# Output of a DFT surrogate for known or invented materials

Formula; Space group; Theory; Absorption of a small sphere in water (400 to 700 nm) [μm²/μm³]
Cu2AgGe6; C2/m; ML-r2SCAN; 10.8
Ca16Zr9Si33Ni3Au6; I4mm; ML-r2SCAN; 14.2
Ta2HfAlB8; P6/mmm; ML-r2SCAN; 14.3
YPtCuSn; F-43m; ML-r2SCAN; 20.7
Hf2Ti2Mo2IrRh; Pm; ML-r2SCAN; 11.2
BaAg2Ga5; Immm; ML-r2SCAN; 12.6
Ta5V9Ni6Ru30; P3m1; ML-r2SCAN; 7.10
ZnSrTiMgO6; F-43m; ML-r2SCAN; 5.15
Sr2Ca2In5Ni8Ge; F-43m; ML-r2SCAN; 23.9
Ca2InGa6; P-3m1; ML-r2SCAN; 11.0
SiTcIr2Ru2W3; Cmce; ML-r2SCAN; 7.59
LaMg2GaGe; I4mm; ML-r2SCAN; 15.5
Au3Zn2Si2; C2/m; ML-r2SCAN; 13.5
ScZn4Pd5; P4/mmm; ML-r2SCAN; 24.9
NiPd6Au2; C2/m; ML-r2SCAN; 17.7
V13W3; Amm2; ML-r2SCAN; 11.2
V5W5Cr2; C2/m; ML-r2SCAN; 10.2
Ba2AuAs; Amm2; ML-r2SCAN+rVV10; 12.5
La2Co3IrSb4; P-4m2; ML-r2SCAN; 16.5
Fe12Ni2Pd9Pt4; Amm2; ML-r2SCAN; 13.2
ScRh2In; Fm-3m; ML-r2SCAN; 16.4
Ba2Pt3InZn4; R-3m; ML-r2SCAN; 23.5
W2La5Pt5; C2/m; ML-r2SCAN; 15.4
MgTaAu2; P4/mmm; ML-r2SCAN; 19.5